Estimates, from a fitted model

For each compound: ML-estimated band-gap energy [eV]; ML-estimated polycrystalline bulk modulus [GPa]; ML-estimated dielectric constant; ML-estimated ion-clamped dielectric constant; ML-estimated enthalpy of formation ΔH_f [eV/atom]
K4Sb3Se14 | 1.77 16.1 13.2 6.5 -0.57
In0.7Al0.3N | 2.01 153 11.1 5.6 -0.53
RhP4 | 0.43 149 17.3 15.1 -0.55
Co1.88Fe0.12O3 | 1.33 212 15.3 8.6 -1.3
GdRb3I6 | 3.43 11.5 6.1 3.24 -1.7
LiBaAs | 1.31 37.2 19.3 8.3 -1.1
Cs0.25K0.75RbTe8P2 | 1.32 14.1 12.0 7.6 -0.37
Ag3SeBr0.91I0.09 | 0.91 43.2 16.3 6.8 -0.25
Rb2AgBr2.85F0.15 | 3.68 18.0 6.8 2.87 -1.5
Mo8Gd4K2O31 | 3.60 64 10.7 3.88 -2.5
DyV1.9P0.1BiO8 | 2.67 113 22.8 4.78 -2.6
Mg5CaSb4 | 0.93 38.8 20.3 10.2 -0.64
Bi2TeS6 | 1.00 32.9 42.2 11.3 -0.20
In0.4505B0.0795Ga0.37Al0.1As | 0.97 72 14.3 11.3 -0.31
GeIn4S7 | 2.10 44.4 18.4 7.0 -0.65
Zn0.58Cu0.42Fe2O4 | 1.80 168 15.3 5.3 -1.6
FeYTeO6 | 2.27 151 14.6 4.12 -2.2
LaCo2BiO6 | 0.92 146 30.2 7.0 -1.9
Zn2Sb4Mo3O17 | 3.00 54 22.6 4.85 -1.8
TiCo0.71Ni0.29O3 | 2.20 180 20.7 5.1 -2.5
KO0.1Cl0.9 | 6.34 19.2 5.3 2.19 -2.2
RbFeI3 | 2.38 14.3 7.5 4.02 -0.9
SrPbSe3 | 0.99 40.3 26.3 9.7 -1.0
KPbI2.52F0.48 | 2.28 15.9 19.2 4.88 -1.2